According to ML-r²SCAN, amorphous Mg-La-Si-O (cation ratio Mg:La:Si = 51:33:16) (remark: a learned potential made the glass) has an estimated band gap including tail states of 3.97 eV.
According to ML-r²SCAN, amorphous Si-La-Ta-O (cation ratio Si:La:Ta = 55:31:14) (remark: a learned potential made the glass) has an estimated band gap including tail states of 4.28 eV.
According to ML-r²SCAN, amorphous Si-Mg-Al-Ba-O (cation ratio Si:Mg:Al:Ba = 46:23:18:13) (remark: a learned potential made the glass) has an estimated band gap including tail states of 4.28 eV.
At the ML-HSE level, amorphous As83Al17 oxide (remark: a learned potential made the glass) shows an estimated band gap including tail states of 4.53 eV.
At the ML-r²SCAN+D3 level, amorphous S-Ga-Sb-Se (21 at.% Ga, 14 at.% Sb and 5 at.% Se, balance S) (remark: a learned potential made the glass) shows an estimated gap without tail states of 1.70 eV.
At the ML-HSE level, amorphous S-Si-Sb (24 at.% Si and 17 at.% Sb, balance S) (remark: a learned potential made the glass) shows an estimated gap without tail states of 2.81 eV.
At the ML-HSE level, amorphous Al-Ta-Si-O (cation ratio Al:Ta:Si = 58:29:13) (remark: a learned potential made the glass) shows an estimated band gap including tail states of 5.01 eV.
At the ML-r²SCAN level, amorphous Al64As34Y2 oxide (remark: a learned potential made the glass) shows an estimated band gap including tail states of 3.73 eV.
According to ML-HSE, amorphous Si96Ti4 oxynitride with 26% N (remark: a learned potential made the glass) has an estimated band gap including tail states of 3.52 eV.
At the ML-HSE level, amorphous S-Ga-Si-Ge (15 at.% Ga, 12 at.% Si and 8 at.% Ge, balance S) (remark: a learned potential made the glass) shows an estimated gap without tail states of 3.01 eV.
At the ML-r²SCAN level, amorphous Si-Sc-Al-O (cation ratio Si:Sc:Al = 45:42:13) (remark: a learned potential made the glass) shows an estimated band gap including tail states of 4.29 eV.
According to ML-r²SCAN+D3, amorphous Se-S-Ge-Ga (21 at.% S, 11 at.% Ge and 4 at.% Ga, balance Se) (remark: a learned potential made the glass) has an estimated gap without tail states of 1.70 eV.